According to ML-DD-r²SCANH with spin-orbit coupling, F$_4$O$_4$SZn$_3$ (space group P2/c) has an estimated band gap E$_g$ of 8.2 eV. At the ML-r²SCAN+rVV10 with HSE06 band edges level, a substitutional Dy impurity at the Cu site in BaCu$_2$S$_3$Sr (space group P2$_1$) (remark: further charges may be stable; 4f levels left out) shows a transition level ε(1+/0) measured from the VBM of 1.9 eV. According to ML-r²SCAN with HSE06 band edges, Mg on Sc's site in ScN (space group Fm-3m) (in the growth that favours it most) (remark: further charges may be stable) has a defect formation energy E^f for a mid-gap Fermi level of 0.7 eV. According to ML-DFT (r2SCAN), Mg2TeS (space group Cm) has a static dielectric constant of 7. At the ML-DFT (r2SCAN) level, CaInLa$_4$Li$_2$N$_6$Y$_3$ (space group Pm) shows a heat of formation of -1.2 eV/atom. According to ML-HSE06+D3, K$_3$NaP$_8$Zn$_{10}$ (space group Cmcm) has an estimated band gap E$_g$ of 1.3 eV. At the ML model of a dielectric-dependent hybrid + spin-orbit coupling level, the interface of BaSnO$_3$ with YIn$_x$Lu$_{1-x}$O$_3$ (x = 0.5) (substrate: SrHfO$_3$(001)) (remark: this method failed a lab check) shows a valence band offset E$_v$(first layer) − E$_v$(second layer) of -0.8 eV. At the ML-DFT (r2SCAN) level, AuTl on amorphous Al2O3 (remark: a learned potential made the glass; this method failed a lab check) shows an eWF of 4.0 eV. At the ML-r²SCAN+U and HSE06 level, BeCrMoO$_6$ (space group P4$_2$nm) shows a static dielectric constant of 52. At the ML-r²SCAN+rVV10 level, orthorhombic Bi$_2$S$_3$(100) covered by fluorite ThO$_2$(110) (remark: this method failed a lab check) shows an interfacial work of separation of 0.6 J/m². According to an ML model of the study of a defect (r²SCAN+rVV10, against HSE06's band edges), H in an interstitial position in CaMgS$_2$ (space group Pmma) (remark: further charges may be stable) has a defect formation energy E$_f$ (E$_F$ at midgap, most favorable chemical potentials) of 1.9 eV. At the ML-DFT (r2SCAN) level, a film of Hf$_3$Ba on ZrO$_2$ (remark: a learned potential made the glass; this method failed a lab check) shows an eWF of 3.5 eV. According to ML-HSE06 + spin-orbit coupling, the interface of GaAs$_{1-x}$Sb$_x$ (x = 0.9375) with In$_{0.125}$Al$_{0.5}$Ga$_{0.375}$Sb (substrate: GaSb(001)) (remark: this method failed a lab check) has a conduction band offset E$_c$(second layer) − E$_c$(first layer) of 0.5 eV. At the ML-DD-RSH-CAM level, a substitutional Fe impurity at the Li site in Li$_2$CaGeO$_4$ (lithium calcium germanate) (space group I-42m) (remark: further charges may be stable) shows a transition level ε(1+/0) measured from the VBM of 6.7 eV. At the ML-r²SCAN+rVV10 level, amorphous 57.5Bi$_2$O$_3$-42.5WO$_3$ (mol%) (remark: a learned potential made the glass) shows a formation energy per atom of -1.7 eV/atom. According to ML-r²SCAN+rVV10 with HSE06 band edges, Pnma Nb2C(100) on R-3c TeO3(10-11) (remark: this method failed a lab check) has an n-type Schottky barrier of -0.3 eV. At the ML-r²SCAN+rVV10 level, the BiTe$_3$Y(0001) surface (space group R3m) shows a γ$_{surf}$ of 0.1 J/m². At the ML-DFT (r2SCAN) level, the NiPt$_2$Si(331) surface (space group F-43m) shows a γ$_{surf}$ of 1.5 J/m². At the ML-hybrid DFT (HSE06) level, a substitutional F impurity at the O site in Sc$_2$O$_3$ (scandium(III) oxide) (space group R-3c) (remark: further charges may be stable) shows a transition level ε(1+/0) measured from the VBM of 5.4 eV. According to ML-r²SCAN+rVV10, amorphous Si$_{61}$Se$_{39}$ (remark: a learned potential made the glass) has an elastic modulus (E) of 44 GPa. According to ML-DFT (r2SCAN), the (10-11) surface of Rh3NbC4 (space group R-3m) has an E$_{vac}$ − E$_F$ of 4.8 eV. According to ML-r²SCAN+rVV10 with HSE06 band edges, the interface between La(001) and ZnO(11−20) (wurtzite structure) has an n-type Schottky barrier of -0.3 eV. At the ML-r²SCAN+rVV10 level, Hf(0001) on Na2O(111) (antifluorite structure) (remark: this method failed a lab check) shows an interfacial work of separation of 0.5 J/m². At the ML-hybrid DFT (HSE06) level, N on O's site in Y2Si2O7 (space group P21/c) (remark: further charges may be stable) shows a transition level ε(0/1-) measured from the VBM of 2.7 eV.